# Approximate values from a learned model for known or invented materials (not calculations)

[ML-r2SCAN+rVV10 with HSE06 band edges] monolayer PtTe₂/NiSi₂(110) (remark: this method failed a lab check): electron Schottky barrier = 0.8 eV
[ML-r2SCAN+rVV10 with HSE06 band edges] monolayer GeS/RhTe₂ (remark: this method failed a lab check): electron Schottky barrier = 1.7 eV